A fitted model's guesses for possibly hypothetical materials (not calculations)

Compound, Space group, Theory, Result
ScMn2InZr2N6, Cm, ML-DFT-r2SCAN, bulk modulus K 174 GPa
Li7Mg2PdRh8, R-3m, ML-DFT-r2SCAN, intraband plasma frequency 5.32 eV